Estimated by a model fitted to DFT

Task: estimate the ML-predicted hybrid DFT (HSE06) result for the Zn–Ag complex (Zn_Si–Ag_Si) in Si.
Answer: binding energy (positive if they attract) (Fermi level at the conduction band's bottom) 0.8 eV

Task: estimate the ML-estimated hybrid DFT (HSE06) result for Ag on Zr's site next to Al on Zr's site in HfZrO4 (Pc) (an ordered alloy).
Answer: binding energy (positive if they attract) (between neutral defects) 1.3 eV

Task: estimate the surrogate hybrid DFT (HSE06) result for the C–Mg complex (Cᵢ–Mg_Si) in quartz (SiO₂) (P3₂21).
Answer: binding energy (positive if they attract) (between neutral defects) 5.39 eV

Q: What does surrogate hybrid DFT (HSE06) give for the O–Mn complex (Oᵢ–Mn_Al) in AlN?
A: The binding energy (positive if they attract) (Mn_Al(0) + O_i(0) → Mn_Al–O_i(0)) is 0.86 eV.

Q: What does ML-predicted hybrid DFT (HSE06) give for the Mn–N complex (Mnᵢ–N_O) in theta-Al₂O₃ (C2/m)?
A: The binding energy (positive if they attract) (N_O(-1) + Mn_i(0) → N_O–Mn_i(-1)) is 0.28 eV.

Task: estimate the estimated hybrid DFT (HSE06) result for the Mo–C complex (Mo_Ga–C_O) in beta-Ga₂O₃ (C2/m).
Answer: binding energy (positive if they attract) (C_O(0) + Mo_Ga(+2) → C_O–Mo_Ga(+2)) 0.69 eV

Task: estimate the ML-predicted hybrid DFT (HSE06) result for the Y–Te complex (Y_La–Te_O) in hexagonal La₂O₃ (P3̄m1).
Answer: binding energy (positive if they attract) (Fermi level at mid-gap) 0.55 eV

Task: estimate the ML-predicted hybrid DFT (HSE06) result for the H–Sn complex (Hᵢ–Sn_Hf) in monoclinic HfO₂ (P2₁/c).
Answer: binding energy (positive if they attract) (Sn_Hf(-2) + H_i(-1) → Sn_Hf–H_i(-3)) -0.14 eV

Q: What does ML-predicted hybrid DFT (HSE06) give for the O–N complex (O_C–N_Si) in 4H-SiC (P6₃mc)?
A: The binding energy (positive if they attract) (N_Si(0) + O_C(+1) → N_Si–O_C(+1)) is 3.44 eV.

Task: estimate the ML-predicted hybrid DFT (HSE06) result for the Na–Be complex (Naᵢ–Beᵢ) in GaN.
Answer: binding energy (positive if they attract) (between neutral defects) -0.13 eV

Q: What does ML-predicted hybrid DFT (HSE06) give for the Sr–Si complex (Sr_Ga–Si_Ga) in InGaZnO₄ (P2/m) (an ordered alloy)?
A: The binding energy (positive if they attract) (Si_Ga(+1) + Sr_Ga(0) → Si_Ga–Sr_Ga(+1)) is 0.42 eV.